Throughout this document, values are a machine-learned model's estimates of what the named functional would produce, not calculations or measurements. Some random noise has been added.

If estimated r2SCAN is used for Sb(0001) on ruthenium diboride-type RuB2(110) with S at 3.8 atoms per nm² where the two meet (remark: not checked against measurements), the resulting work of separation after relaxation is 0.0 J/m2.
Applied to B at a site normally held by Si paired with one C atom in place of a host Si atom at nearest-neighbour distance in SiGe, estimated HSE06 gives the pair dissociation energy (energy needed to split the neutral pair into isolated neutral defects) as -0.4 eV.
With exchange and correlation described by estimated r2SCAN, the energy of segregation (dopant at the optimal interface site minus dopant in the semiconductor) for Al at an interstitial site placed at the IrO2-on-Si(111) interface (remark: an idealized interface) is about -4.1 eV.
Estimated r2SCAN | a substitutional P atom at the junction of La and Si(110) (remark: an idealized interface) | segregation energy per atom (most stable interface position minus a position inside the semiconductor) | -1.4 eV
For Cu(111) bonded to scheelite-type HfGeO4(001) with Cl impurities at 9.9e14 cm⁻² in between (remark: this method failed a lab check: a work of adhesion's change between two substrates), the impurity-modified work of separation at the estimated r2SCAN+rVV10 level of theory is 0.46 J/m2.
We consider an interface between YPt2 and Si(001) containing substitutional Te (remark: an idealized interface), for which the estimated r2SCAN bulk-to-interface transfer energy (dopant energy at the best interface site minus that in the semiconductor) is about -1.5 eV.
Density functional theory with estimated r2SCAN puts the dopant segregation energy for one F atom in an interstitial position where RuO2 meets Si(110) (remark: an idealized interface) at about -2.17 eV.
With the estimated HSE06 functional, the complex binding energy (sum of the two neutral formation energies minus that of the neutral pair) for SiGe, ordered as zinc blende (the real alloy is random) with the Se_Ge substitutional defect sitting right next to the Nb_Ge substitutional defect works out to 0.86 eV.
The estimated HSE06 result for the defect-defect binding energy of Co substituting for Ti paired with a single Ge atom replacing Ti at nearest-neighbour distance in SrTiO3 (I4/mcm) (remark: all defects neutral) is 0.81 eV.
The estimated HSE06 result for the binding energy (drop in energy from two distant neutral defects to one neutral pair) of the nearest-neighbour pair of one Au atom in place of a host Si atom and an interstitial B atom in silicon is 1.45 eV.
Q: What is the estimated HSE06 neutral binding energy (referenced to the two isolated neutral defects, positive if pairing is favoured) for the nearest-neighbour pair of a vacancy left by a missing O atom and the Sn_Al substitutional defect in Al2O3 (C2/m)? A: 2.15 eV.
For reference, the estimated r2SCAN best-site segregation energy for an extra H atom between lattice sites at the Si(110) face beneath a layer of Er (remark: an idealized interface) is -2.23 eV.
If you need the segregation energy (best interface site versus semiconductor bulk, negative values favour pile-up) for the Nb/SiGe(001) heterointerface hosting the Na_i defect (remark: an idealized interface), estimated r2SCAN gives -1.4 eV.
Applied to Pd(111) deposited over 2.4 atoms of N per square nanometre on α-cristobalite-type SiO2(101) (remark: this method failed a lab check: a work of adhesion's change between two substrates), estimated r2SCAN+rVV10 gives the work of adhesion (energy per area to part the interface into relaxed surfaces, leaving the impurity where the energy is lower) as 0.50 J/m2.
